To the reader: each result here is what a machine-learned model estimates the named functional would give, not a calculation or measurement. Some random noise has been added.

Q: What is the ML-estimated DFT-HSE06 pairing energy for neutral pair from neutral constituents (energy cost of separating the pair) for Sb on O's site next to interstitial Pt in rutile GeO2 (P42/mnm)? A: about 3.0 eV.
Note that the ML-estimated r2SCAN+rVV10 relaxed interfacial work of separation for bismuth(0001) on Sc-terminated scandium diboride (0001) with a sheet density of 1.3e15 magnesium atoms per cm² where the two meet (remark: this method has passed no lab check, and failed one on pairs that react) is about 0.9 J m-2.
The short answer is that the ML-estimated DFT-HSE06 capture energy (drop in energy on adding one neutral interstitial to the neutral cluster) for the GaV cluster in α-Ge with a single hafnium interstitial attached is 2.8 eV.
[ML-estimated DFT-HSE06] The E_b (neutral defects, positive means attraction) for Cl on S's site next to P on Zn's site in zinc-blende ZnS (F-43m) is about 1.92 eV.
For an interface holding 5.5 atoms/nm² of fluorine between CuPd(110) and dimolybdenum nitride (001) (remark: this method has passed no lab check, and failed one on pairs that react), the separation energy per unit area (after relaxation, impurity kept on the side that minimizes the energy) expected from ML-estimated r2SCAN+rVV10 is about 1.4 J m-2.
With exchange and correlation described by ML-estimated DFT-HSE06, the binding energy (positive if they attract) (between neutral defects) for a Mn_Ge-Znᵢ pair in zinc blende Si₀.₅Ge₀.₅ (compositionally ordered alloy) is 2.0 eV.
For the vacancy-centred Te4V cluster in diamond-cubic Ge (Fd-3m) (remark: all defects neutral), ML-estimated DFT-HSE06 gives the total cluster binding energy as 9.4 eV.
